Machine-learning estimates, not calculations

{"formula": "bulk hexagonal BN", "case": "Ca substituting for B next to substitutional Na on the B sublattice", "xc": "estimated HSE06", "complex binding energy for total charge -3 [eV]": -0.62}
{"formula": "TiO2", "case": "0 state of Ge in interstitial configuration, rutile", "xc": "surrogate r2SCAN", "kinetic barrier to long-range diffusion [eV]": 0.84}
{"formula": "monoclinic HfO2", "case": "C_Hf-Fe_Hf complex", "xc": "ML-estimated HSE06", "energy released by the reaction C_Hf(0) + Fe_Hf(-2) → C_Hf–Fe_Hf(-2) [eV]": 0.63}
{"formula": "zinc-blende ZnTe", "case": "one Si atom in place of a host Zn atom and Si occupying one Zn site side by side", "xc": "ML-estimated HSE06", "remark": "shallow levels aren't counted", "transition level for +2/0 relative to the VBM [eV]": 1.26}
{"formula": "zinc blende indium phosphide", "sg": "F-43m", "case": "tin dopant on an indium site adjacent to vanadium in an interstitial position", "xc": "estimated HSE06 hybrid DFT", "pair binding energy (positive = bound) for Sn_In (q = +1) + vanadium_i (q = +1) -> (Sn_In–vanadium_i) (q = +2) [eV]": -0.21}
{"formula": "2H-MoS2", "sg": "P63/mmc", "case": "Na on Mo's site next to interstitial F", "xc": "ML-estimated HSE06", "remark": "shallow levels aren't counted", "E(-2/-3) − E_VBM [eV]": 1.26}
{"formula": "HfZrO4", "sg": "Pc", "case": "Ta on Hf's site next to interstitial Cu, an ordered alloy", "xc": "ML-estimated HSE06", "remark": "shallow levels aren't counted", "energy of the -3/-4 transition above the valence band top [eV]": 5.27}
{"formula": "zinc-blende GaP", "case": "S on P's site next to Zr on Ga's site", "xc": "ML-HSE06", "binding energy of the pair in charge state +1 [eV]": 0.32}